Estimates, from a fitted model

For each compound: ML-estimated Poisson's ratio; ML-estimated Debye temperature [kelvin]; ML-estimated heat of formation [eV atom⁻¹]; ML-estimated compression modulus [GPa]
Zr0.7Hf0.3N0.91: 0.25 507 -1.94 240
Ag2NiS2O8 [P-1, No. 2]: 0.34 300 -1.25 58
Mg12Eu: 0.23 340 -0.05 34
Pr0.05Tm0.95N: 0.19 475 -2.00 180
IrAg2F6: 0.37 184 -1.43 40
Ca4SF6: 0.27 460 -3.84 75
PdCoGd: 0.34 234 -0.52 110
Ti3AlSiN: 0.21 656 -1.11 170